Calculated results with some random noise added

approximate HSE gives Mg on Si's site next to Ti on Si's site in 4H-SiC (space group P63mc) a transition level above valence band (0/-1) of 0.9 eV.

approximate HSE gives a complex of Ca substituting for Ga and an O vacancy defect (Ca_Ga–Vac_O) in beta-Ga2O3 (space group C2/m) a transition level above valence band (+3/+2) of 0.35 eV.

approximate HSE predicts that a complex of Mg substituting for Hf and a H interstitial (Mg_Hf–H_i) in monoclinic HfO2 has a binding energy (positive if they attract) (Fermi level at mid-gap) of 1.14 eV.

approximate HSE gives a complex of F substituting for N and Fe substituting for Ga (F_N–Fe_Ga) in wurtzite GaN a transition level above valence band (+2/+1) of 1.33 eV.

approximate HSE predicts that a complex of Si substituting for Al and Si substituting for Al (Si_Al–Si_Al) in wurtzite AlN (space group P63mc) has a binding energy (positive if they attract) (between neutral defects) of 1.01 eV.

approximate HSE predicts that a complex of C substituting for O and C substituting for O (C_O–C_O) in ordered Hf0.5Zr0.5O2 (space group Pc) (an ordered alloy) (remark: a level of C_O–C_O may be missing) has a binding energy (positive if they attract) (C_O(0) + C_O(+2) → C_O–C_O(+2)) of 5.4 eV.